Machine-learning estimates for possibly hypothetical materials (not calculations).

Crystal	Theory	Estimated second layer's gap [eV]
In0.3125Ga0.6875As0.9375P0.0625/In0.25Al0.75Sb on GaSb(001)	ML-HSE06+SOC	1.25
In0.5Al0.125Ga0.375P/In0.125Al0.5Ga0.375As interface on a (001) AlP substrate	ML-HSE06+SOC	1.49
Si0.3125Ge0.59375Sn0.09375/Sn0.09375Si0.90625 interface on a (110) Ge substrate	ML-HSE06+SOC	0.80
AlSb/In0.4375Al0.5625As0.9375Sb0.0625 interface on a (001) GaSb substrate	ML-HSE06+SOC	0.91
Al0.75Ga0.25As0.5P0.5/In0.3125Al0.6875As on InP(001)	ML-HSE06+SOC	1.72
Mg0.6875Cd0.3125Te/CdTe interface on a (110) Hg0.5Zn0.5Te substrate	ML-HSE06+SOC	1.24
Ga0.6875In0.3125N/Zn0.6875Mg0.3125O interface on a (0001) Al0.1875Ga0.8125N substrate	ML-HSE06+SOC	3.33
Ga0.0625In0.9375P/Cd0.5625Mg0.4375S0.6875Te0.3125 interface on a (001) InP substrate	ML-HSE06+SOC	1.83
InP0.25As0.75/AlSb interface on a (001) InAs substrate	ML-HSE06+SOC	1.41
Ga0.6875In0.3125As/In0.375Al0.375Ga0.25P interface on a (001) Al0.75Ga0.25As substrate	ML-HSE06+SOC	2.09
InP/In0.5Al0.375Ga0.125P on In0.9375Ga0.0625P(110)	ML-HSE06+SOC	1.76
Cd0.625Zn0.375Se/Al0.0625In0.9375P interface on a (001) InP substrate	ML-HSE06+SOC	1.50
Ga0.125In0.875As/In0.6875Al0.3125As0.125P0.875 interface on a (001) In0.625Al0.375As substrate	ML-HSE06+SOC	1.65
In0.4375Ga0.5625As0.625P0.375/AlP0.3125As0.6875 interface on a (001) GaAs substrate	ML-HSE06+SOC	1.93
Hg0.3125Zn0.6875Se0.375Te0.625/MgTe0.5625S0.4375 interface on a (001) Zn0.875Mg0.125Se substrate	ML-HSE06+SOC	2.08
Ge/Ga0.625In0.375P interface on a (110) GaAs substrate	ML-HSE06+SOC	1.93